# Surrogate-model predictions for possibly hypothetical materials

We ran ML-r²SCAN with hybrid band edges on a film of Hg0.9Zr0.1O1.1 on 1L WSe2 (remark: a learned potential made the glass; this method failed a lab check) and found that its Ec(Hg0.9Zr0.1O1.1) - Ec(WSe2) is -0.5 eV.
We ran ML-r²SCAN+rVV10 on In2O3-SiO2-Al2O3-SnO2 glass (22.2 mol% In2O3, 22.2 mol% SnO2 and 16.7 mol% Al2O3, balance SiO2) (remark: a learned potential made the glass) and found that its mass density (ρ) is 4.7 g/cm3.
We ran ML-r2SCAN meta-GGA on the (101) surface of Na4SiS4 (P-421c) and found that its ionisation energy is 4.4 eV.
When Sr2MgS3 (Pnma) is calculated with ML-r²SCAN+rVV10, the shear modulus is 31 GPa.
We ran ML-HSE06 hybrid DFT on a substitutional gadolinium impurity at the lithium site (Gd_Li) in LiMgN (P21/c) (remark: further charges may be stable; 4f levels left out) and found that its trap level Et − Ev (+/0) is 3.0 eV.
When La16Co4Sb3Te (I-4m2) is calculated with ML-r2SCAN meta-GGA, the free-carrier plasma frequency is 1.6 eV.
When the neutral silicon vacancy (V_Si) in WNiSi (Pnma) (at the Si-rich extreme) is calculated with ML-r2SCAN meta-GGA, the E_f is 2.8 eV.
We ran an ML model of the study of a defect (r²SCAN, against HSE06's band edges) on a substitutional chromium impurity at the gallium site (Cr_Ga) in ordered Ga0.75Al0.25P (I-42m) (remark: further charges may be stable) and found that its formation energy of the defect with the Fermi level at mid-gap, under growth conditions that favour it is 1.5 eV.
When Ga2Ni2O5 (Pnma) is calculated with ML-r2SCAN meta-GGA, the static dielectric constant κ is 11.
We ran ML-r²SCAN+rVV10 on the (100) surface of Ge2(CN2)N2 (Pba2) and found that its ionisation energy is 6.6 eV.
We ran ML-HSE06 + spin-orbit coupling on GaAs0.125Sb0.875/In0.3125Al0.125Ga0.5625Sb on GaSb(110) (remark: this method failed a lab check) and found that its Ec(In0.3125Al0.125Ga0.5625Sb) - Ec(GaAs0.125Sb0.875) is 0.3 eV.
When Al0.61Ba0.23Hf0.11La0.05OxNy glass (N/(N+O) = 0.22) is calculated with ML-r²SCAN+rVV10 (remark: a learned potential made the glass), the Young modulus is 97 GPa.
We ran ML-r²SCAN+rVV10 on amorphous Sn54W23Al13In10 oxide (remark: a learned potential made the glass) and found that its Young modulus is 102 GPa.
When a film of rhombohedral KYS2(10-14) on cubic AlSb(110) is calculated with ML-r²SCAN+rVV10 with HSE06 band edges, the Ev(KYS2) - Ev(AlSb) is -1.9 eV.
When the (11-21) surface of CaAu2Rh3 (P6/mmm) is calculated with ML-r2SCAN meta-GGA, the surface energy is 1.4 J m-2.
We ran ML-r²SCAN with HSE06 band edges on a BaSi/AlGaN2(0001) stack (remark: this method failed a lab check) and found that its Schottky barrier Φn is 0.7 eV.
We ran ML-r2SCAN meta-GGA on CaSiAs2 (I-42d) (calculated at 300 K) and found that its lattice thermal conductivity without isotope scattering is 1.2 W/m·K.
When C6H12Cl2MnF4O2 (P21/c) is calculated with ML-r²SCAN+rVV10, the electron effective mass m* is 14 mₑ.
We ran ML-r²SCAN+rVV10 on Rb2KZnBr5 (P-3) and found that its hole effective mass is 4 mₑ.
We ran ML-r²SCAN+rVV10 with HSE06 band edges on 1L GaSe in contact with TiTe2 (remark: this method failed a lab check) and found that its Schottky barrier Φn is 1.6 eV.
When R-3m KBiS2(10-14) on Fm-3m Pd(100) is calculated with ML-r²SCAN+rVV10 (remark: this method failed a lab check), the interface separation energy is 2.0 J m-2.
When La3Ni2Pt7 (R-3m) is calculated with ML-r2SCAN meta-GGA, the shear modulus is 62 GPa.
We ran ML-r²SCAN with HSE06's shift on ZnO-GeO2-WO3-Al2O3 glass (31.4 mol% GeO2, 20.9 mol% WO3 and 4.7 mol% Al2O3, balance ZnO) (remark: a learned potential made the glass; this method failed a lab check) and found that its predicted optical band gap (Tauc) is 4.2 eV.
When the (11-1) surface of GeAuS2 (P21/c) (from the bulk band edges) is calculated with ML-r2SCAN meta-GGA, the ionisation energy is 5.9 eV.
When SnSr on SiO2 is calculated with ML-r2SCAN meta-GGA (remark: a learned potential made the glass; this method failed a lab check), the effective workfunction Φ_eff is 2.9 eV.
We ran an ML model of a learned potential on SiO2-La2O3-Al2O3 glass (15 mol% La2O3 and 10 mol% Al2O3, balance SiO2) and found that its mass density (ρ) is 3.4 g/cm3.
We ran ML-r2SCAN meta-GGA on the (10-10) surface of Ce2FeIr3 (P63/mmc) and found that its surface energy is 1.6 J m-2.
When amorphous Si25Ge6Se59Te10 is calculated with ML-r²SCAN+rVV10 (remark: a learned potential made the glass), the Young modulus is 13 GPa.
We ran ML-r²SCAN+rVV10 on the (201) surface of Tl3Sc2SbS6 (C2/m) and found that its surface energy is 0.4 J m-2.
When the (110) surface of Al2GeTe (I-42d) is calculated with ML-r2SCAN meta-GGA, the surface energy is 0.7 J m-2.
When the (001) surface of ordered Cd0.75Zn0.25Te (P4212) is calculated with ML-r2SCAN meta-GGA, the surface energy is 0.3 J m-2.
When the (105) surface of LaIr2Ge2 (I4/mmm) is calculated with ML-r²SCAN+rVV10, the WF is 3.7 eV.